Machine-learning estimates, not calculations

Task: estimate the surrogate HSE06 result for a defect pair of Sr substituting for Hf and Mn substituting for Hf in monoclinic HfO₂ (remark: shallow levels aren't counted).
Answer: (3−/4−) level relative to the valence band maximum 3.53 eV